Estimates, from a fitted model

ML-estimated bandgap [eV]:
CuAlP2S6 is 2.89
Tl3PS3.6Se0.4 is 2.12
AgAlO1.75S0.25 is 2.74
Tb3Eu2P6Au3O27 is 2.66
Fe2CoAg2(SeO)2 is 0.89
Zn4Dy8Cu5O21 is 2.21
monoclinic Eu2La0.1Ga1.9Se5 (P21/c, #14) is 1.90
ZnCsCO3F is 6.09
HgCsC3O3N3 is 4.05
HgZrS3 is 1.82
Cu1.72Ni0.28O is 2.39
Ga4Ag2Te2Se5 is 1.62
Sm3Ba3K9Sb2S17 is 2.57
triclinic InKTe3O8 (P-1, #2) is 3.94
LaS2PO is 3.27
Li5Al0.9Ga0.1S4 is 4.37